Q: What does ML-r2SCAN give for TbPd4BiAs2 [P4/mmm] (remark: 4f levels left out)?
A: The estimated bandgap is 0.00 eV.